Learned estimates of DFT results for possibly hypothetical materials:

Calculations on Ho3Zn11Ni12Ag6 (P4/mmm) with ML-r²SCAN yield a highest plasma frequency of 4.39 eV. Calculations on SrPr7Sn4Ge8 (Pmmm) with ML-r²SCAN yield a highest plasma frequency of 3.63 eV. Calculations on Ti8IrBi2 (C2/m) with ML-r²SCAN yield a highest plasma frequency of 1.75 eV. Calculations on Dy2CdGa2Ag (P-62m) with ML-r²SCAN yield a highest plasma frequency of 3.59 eV. Calculations on Sc2Ni3B2 (Cmmm) with ML-r²SCAN yield a highest plasma frequency of 4.80 eV. With ML-r²SCAN, we obtain for Cu5Ge6Ga (Immm) a highest plasma frequency of 7.22 eV. With ML-r²SCAN, we obtain for Y2Mn2Co15 (R-3m) a highest plasma frequency of 3.58 eV. Calculations on Ca3Ni4Si4 (Immm) with ML-r²SCAN yield a highest plasma frequency of 4.78 eV. Calculations on Pd5Zn4In (P4/mmm) with ML-r²SCAN yield a highest plasma frequency of 7.20 eV. With ML-r²SCAN, we obtain for Y2PdP3 (P21/c) a highest plasma frequency of 2.55 eV. With ML-r²SCAN, we obtain for Y2Hf4Sn3N3 (C2/c) a highest plasma frequency of 4.57 eV. With ML-r²SCAN, we obtain for TiCoPdIr (Pmmm) a highest plasma frequency of 4.70 eV. With ML-r²SCAN, we obtain for TiCr2C2 (P-3) a highest plasma frequency of 2.76 eV. With ML-r²SCAN, we obtain for MnNi6Fe (P4/mmm) a highest plasma frequency of 5.97 eV. Calculations on YIr2Sb (Cmcm) with ML-r²SCAN yield a highest plasma frequency of 3.78 eV. With ML-r²SCAN, we obtain for TaTiFe6Ir8 (I4/mmm) a highest plasma frequency of 3.76 eV.